1. K2WSe4 (Pnma): ML-r2SCAN+rVV10 (remark: without LO-TO splitting) highest zone-center phonon frequency 339 cm⁻¹
2. amorphous In2O3-Ga2O3-WO3 (molar ratio 56.1:19.3:24.6): ML-r2SCAN (remark: a learned potential made the glass) static dielectric constant 16
3. BaSi/GaN(000-1) interface: ML-r2SCAN with HSE06 band edges (remark: this method failed a lab check) electron barrier 1.3 eV
4. tetragonal MnO2(100) on a cubic IrP3(100) substrate: ML-r2SCAN+rVV10 (remark: this method failed a lab check) work of separation 1.9 J/m²
5. monoclinic Bi1 Cu2 In8 (C2, monoclinic): ML-r2SCAN formation energy 0.0 eV per atom
6. Tl4SeO5 (P-1): ML-HSE06 electronic permittivity 5.1
7. P-3m1 NiTe2(0001) on Fm-3m GeTe(111): ML-r2SCAN+rVV10 with HSE06 band edges (remark: this method failed a lab check) electron barrier 0.4 eV
8. amorphous SiO2-P2O5-SrO (molar ratio 72.4:14.9:12.6): ML-r2SCAN+rVV10 (remark: a learned potential made the glass) formation energy -2.8 eV/atom
9. amorphous Se44Ge32Sb24: ML-r2SCAN+D3 (remark: a learned potential made the glass) predicted gap without tail states 1.2 eV
10. rhombohedral Al1 Na1 S2(11-20) (R-3m, rhombohedral), from the bulk band edges: ML-r2SCAN+rVV10 ionization potential 5.8 eV
11. Fm-3m CaSe(100) on I41/amd HfSiO4(110): ML-r2SCAN+rVV10 with HSE06 band edges valence offset (film less substrate) 4.2 eV
12. In0.125Al0.0625Ga0.8125As/In0.5625Al0.4375As on GaAs(001): ML-HSE06 + SOC (remark: this method failed a lab check) electron barrier from the first layer into the second 0.1 eV